Crystal  Theory  Remark  Electron injection barrier [eV]
Hf₀.₆Sc₀.₄O₁.₁N₀.₄₇ on a Si substrate  ML-r²SCAN with hybrid band edges  a learned potential made the glass; this method failed a lab check  1.05
P₀.₆Al₀.₄O₂.₁ on a GaSb substrate  ML-r²SCAN with hybrid band edges  a learned potential made the glass; this method failed a lab check  3.94
Be₀.₉Hf₀.₁O₁.₁ on a Ge substrate  ML-r²SCAN with hybrid band edges  a learned potential made the glass; this method failed a lab check  3.78
GaYO₃ on a GaN substrate  ML-r²SCAN with hybrid band edges  a learned potential made the glass; this method failed a lab check  0.98
Zr₀.₉Sm₀.₁O₁.₁₉N₀.₅₁ on a 4H-SiC substrate  ML-r²SCAN with hybrid band edges  a learned potential made the glass; this method failed a lab check; 4f levels left out  -0.34
Si₂Tb₂O₇ on a 4H-SiC substrate  ML-r²SCAN with hybrid band edges  a learned potential made the glass; this method failed a lab check; 4f levels left out  1.59
SiTe₂ on a GaN substrate  ML-r²SCAN with hybrid band edges  a learned potential made the glass; this method failed a lab check  1.18
HfₓSi₁₋ₓO₂ (x = 0.6) on a Ga₂AsSb substrate  ML-r²SCAN with hybrid band edges  a learned potential made the glass; this method failed a lab check  3.09
Ge₀.₇Ta₀.₃O₂.₁₅ on a 4H-SiC substrate  ML-r²SCAN with hybrid band edges  a learned potential made the glass; this method failed a lab check  0.58
Zr₀.₈Ca₀.₂O₁.₈ on a Si substrate  ML-r²SCAN with hybrid band edges  a learned potential made the glass; this method failed a lab check  1.34
Al₀.₉Be₀.₁O₁.₂₄N₀.₁₄ on a 4H-SiC substrate  ML-r²SCAN with hybrid band edges  a learned potential made the glass; this method failed a lab check  0.88
LuYO₃ on a SiGe substrate  ML-r²SCAN with hybrid band edges  a learned potential made the glass; this method failed a lab check  2.08
La₀.₈Y₀.₂O₁.₅ on an InAlAs₂ substrate  ML-r²SCAN with hybrid band edges  a learned potential made the glass; this method failed a lab check  1.81
Sr₀.₈Ta₀.₂O₁.₁₁N₀.₁₂ on a 1L-WSe₂ substrate  ML-r²SCAN with hybrid band edges  a learned potential made the glass; this method failed a lab check  2.58
Ti₀.₆Sr₀.₄O₁.₆ on a 4H-SiC substrate  ML-r²SCAN with hybrid band edges  a learned potential made the glass; this method failed a lab check  -0.09
amorphous Ge0.7Sc0.3O1.85 on Si  ML-r²SCAN with hybrid band edges  a learned potential made the glass; this method failed a lab check  0.77
Hf₀.₈Sc₀.₂O₁.₉ on a SiGe₃ substrate  ML-r²SCAN with hybrid band edges  a learned potential made the glass; this method failed a lab check  2.38
amorphous Nb0.9B0.1O2.4 on GaN  ML-r²SCAN with hybrid band edges  a learned potential made the glass; this method failed a lab check  0.77
GeO₂ on a GaN substrate  ML-r²SCAN with hybrid band edges  a learned potential made the glass; this method failed a lab check  0.94
Si₀.₇Nb₀.₃O₁.₅₆N₀.₃₉ on a GaN substrate  ML-r²SCAN with hybrid band edges  a learned potential made the glass; this method failed a lab check  1.63
amorphous Ho0.6Hf0.4O1.7 on monolayer WSe2  ML-r²SCAN with hybrid band edges  a learned potential made the glass; this method failed a lab check; 4f levels left out  2.41
ScO₁.₂₉P₀.₁₄ on a 4H-SiC substrate  ML-r²SCAN with hybrid band edges  a learned potential made the glass; this method failed a lab check  0.58
Al₀.₅Sm₀.₅O₁.₀₉N₀.₂₇ on a 4H-SiC substrate  ML-r²SCAN with hybrid band edges  a learned potential made the glass; this method failed a lab check; 4f levels left out  0.41
Nd₂Si₂O₇ on a GaN substrate  ML-r²SCAN with hybrid band edges  a learned potential made the glass; this method failed a lab check; 4f levels left out  2.67
Zn₀.₆Y₀.₄O₁.₂ on a GaN substrate  ML-r²SCAN with hybrid band edges  a learned potential made the glass; this method failed a lab check  0.13
amorphous Sn0.8Tm0.2O1.38N0.35 on GaN  ML-r²SCAN with hybrid band edges  a learned potential made the glass; this method failed a lab check; 4f levels left out  -0.74
Dy₀.₈Y₀.₂O₁.₂₉N₀.₁₄ on a GaP substrate  ML-r²SCAN with hybrid band edges  a learned potential made the glass; this method failed a lab check; 4f levels left out  1.05
amorphous Al0.9Lu0.1O1.5 on 4H-SiC  ML-r²SCAN with hybrid band edges  a learned potential made the glass; this method failed a lab check  0.91
Ho₀.₈Mg₀.₂O₁.₄ on a GaN substrate  ML-r²SCAN with hybrid band edges  a learned potential made the glass; this method failed a lab check; 4f levels left out  1.27
HfₓTi₁₋ₓO₂ (x = 0.6) on a Si substrate  ML-r²SCAN with hybrid band edges  a learned potential made the glass; this method failed a lab check  0.65
Al₀.₇Ga₀.₃O₁.₂₉P₀.₁₄ on a 4H-SiC substrate  ML-r²SCAN with hybrid band edges  a learned potential made the glass; this method failed a lab check  0.40
Y₀.₈Ca₀.₂O₁.₄ on a Ge substrate  ML-r²SCAN with hybrid band edges  a learned potential made the glass; this method failed a lab check  2.42